hexagonal Al3Pd2Yb [#191] by ML-r²SCAN -> elastic anisotropy (universal index) 0.067
orthorhombic WBa3N4 [#31] by ML-LDA -> predicted smallest direct gap 1.75 eV
trigonal Nb4Li2Si [#143] by ML-r²SCAN -> average speed of sound 3.26 km s⁻¹
orthorhombic BiFe2AlZrHf [#74] by ML-r²SCAN -> minimum principal-axis bare plasma energy ħω_p,min 1.88 eV
monoclinic Ga2Mn2La2B [#12] by ML-r²SCAN -> 700–1350 nm absorption cross section per volume of a sphere in water in the small-particle limit 5.13 μm²/μm³
hexagonal Sn2CoTi6 [#189] by ML-r²SCAN -> net magnetic moment μ 0.000 Bohr magnetons per atom
CaNiAlSi2 [I-4m2] by ML-r²SCAN -> interband part of Im ε(ω) at a photon energy of 5 eV 9.8
tetragonal Ag7MnYTe2Br8 [#127] by ML-r2SCAN+rVV10 shifted to the HSE06 gap -> long-wavelength refractive-index anisotropy 0.068